Predictions of a model fitted to DFT for real and hypothetical materials.

Compound  Symmetry  Functional  Interband ε2 (0.75 eV)
SrMg5Al2  Immm  ML-r²SCAN  24.0
PdCuF2  P4/mmm  ML-r²SCAN  2.80
La2ScAlO  P4/mmm  ML-r²SCAN  28.7
KNi2Ga9  P6/mmm  ML-r²SCAN  34.8
Ta2CCl2  P-3m1  ML-r2SCAN+rVV10  13.3
Sc4N2SbSe  P-6m2  ML-r²SCAN  35.0
Ni12GaSb3  R-3m  ML-r²SCAN  49.2
CaTi2Si20  Fd-3m  ML-r²SCAN  27.3
Nd2MgO3  Immm  ML-r²SCAN  11.0
Sr2MgPd5Si2  P4/mbm  ML-r²SCAN  41.7
Ba2CaPt7Zn2  R-3m  ML-r²SCAN  33.6
Sc9Ga3Cu6Sb7  C222  ML-r²SCAN  16.2
Y2ScCd  P6_3/mmc  ML-r²SCAN  37.1
Sr2P15Sn2  R-3m  ML-r²SCAN  5.3
Ca3Rh2As4  I4/m  ML-r²SCAN  26.0
Ca4ZrFe5  P4/mmm  ML-r²SCAN  34.7